These calculated values have been blurred a little, so none is exact.

Going by approximate HSE06, the metastable (-1/-2) level relative to the valence band maximum for H in an interstitial position adjacent to substitutional P on the Si site in Si2N2O (No. 36) should be about 4.9 eV.
The highest transition-state energy among solute hops obtained with approximate HSE06 for the Se–vacancy pair moving on the S sublattice in bulk 2H-WS2 (charge state 0) (remark: At the highest saddle the closed shell isn't the lowest electronic state; If the spin changes on the way, to 2 unpaired electrons, the barrier in r2SCAN could be as low as 3.18 eV; If the spin changes on the way, to 2 unpaired electrons, the barrier in HSE06 could be as low as 3.23 eV) is about 2.55 eV.
Based on approximate r2SCAN (Ansatz, on VASP's structure), the energy change on segregation from the bulk for an amorphous Ti0.50(Si,Ge)0.50 contact on Si0.5Ge0.5 (sample 14) with As next to 1 Ti, 3 Ge and 4 Si atoms at void site 1 of the film is estimated at about 1.9 eV.
Approximate r2SCAN vacancy formation energy (VFE) for the Mg–vacancy pair moving on the Rh sublattice in fcc Rh: about 2.07 eV.
In this work, the activation barrier for 3D migration (upper bound) for Pd hopping between interstitial positions in wurtzite AlN (charge state 0) at the approximate r2SCAN level is 2.0 eV.
Density functional theory with approximate r2SCAN puts the dopant energy at the interface relative to that in bulk In0.5Ga0.5P for a substitutional Bi impurity (As or P site) at the In0.5Ga0.5P/GaAs(001) interface (0.78×10¹⁴/cm²) at about -0.17 eV.
For the energy difference ΔE (substitutional site in the 2nd Si atomic plane minus main interfacial site) of germanium occupying the silicon site at the interface of GaP grown on (001)-oriented silicon (1.69×10¹⁴/cm²), approximate HSE06 yields about 0.00 eV.
Approximate HSE06 predicts the pairing energy (n-type limit, E_F = E_c, positive = bound) for substitutional Sn on the Ga site adjacent to substitutional Cu on the Ga site in cubic GaAs to be about 0.11 eV.
The approximate HSE06 result for the highest transition-state energy among solute hops of S migration by the vacancy mechanism in LaAlO3 (R-3c, rhombohedral, on O's site, paired with a vacancy of O, charge +2) is 1.18 eV.
Within the approximate r2SCAN (VASP, relaxed) approximation, the energy change on segregation from the bulk for substitutional S on Ge site 4 of plane 2, with 2 Ge and 2 Si nearest neighbors, in sample 2 of an amorphous Ti0.33(Si,Ge)0.67 contact to Si0.5Ge0.5 takes the value about -1.6 eV.
For the (0/-1) level relative to the valence band maximum of Sr on Hf's site next to Y on Hf's site in HfZrO4 (Pc, an ordered alloy), approximate PBE0 yields about 0.55 eV.
The energy change on segregation from the bulk obtained with approximate r2SCAN (Ansatz, on VASP's structure, cells: 2) for the As-doped a-Co0.50Si0.50/Si contact (sample 2, dopant on Si site 2 in plane 4, with 4 Si neighbors) is -0.79 eV.
Within the approximate HSE06 approximation, the 3D migration barrier for As migration by the interstitial mechanism in Sc2O3 (Ia-3, bixbyite, charge -1) takes the value about 1.7 eV.
Applied to 1L-antimonene/1L-tin disulfide (remark: unreliable, as it has next to no gap; this method failed a lab check: barrier for holes), approximate r2SCAN+rVV10 with HSE06 band edges gives the VBM of SnS2 relative to antimonene as about -2.51 eV.
